Estimates, from a fitted model

Columns: ML-estimated hardness [GPa]; ML-estimated volume per atom [Å³]; ML-estimated enthalpy of formation [eV/atom]; ML-estimated compression modulus [GPa]; ML-estimated modulus of rigidity [GPa]
Ni₂ScP₂, 6.5 13.01 -1.00 151 80
Ag₃Se₂, 0.448 21.6 -0.11 58 13.9
CeTe₁.₈₅Be₀.₁, 2.18 31.1 -1.57 55 25.7
SbTeCu, 2.67 26.5 -0.10 43.1 21.5
Fe₁.₇Rh₀.₃P, 8.0 11.54 -0.53 182 86
Rh₆Sc₂Si, 6.5 14.66 -0.81 203 89
Mg₂TmAs₂, 4.95 22.3 -1.06 60 45.3
Co₃Al₅S₁₂, 4.91 17.67 -1.05 70 40.3
PrSi₃BiO₉, 7.2 13.56 -2.90 93 47.4
ZrMgTiMoCo, 6.3 17.19 -0.19 118 53
ZrVCo, 6.9 15.45 -0.27 142 43.0
CdHoRbTe₃, 1.21 35.2 -1.19 21.2 12.7
Ga2PdO4, 11.6 10.99 -1.80 193 71
GaAg₄Si, 2.97 16.80 0.00 93 29.5
Fe₁.₃₇Al₀.₆₃Mn₀.₀₃S₃O₁₂, 6.0 12.52 -1.75 51 35.0
La₀.₆₉Nd₀.₃₁B₆, 23.8 10.23 -0.51 174 126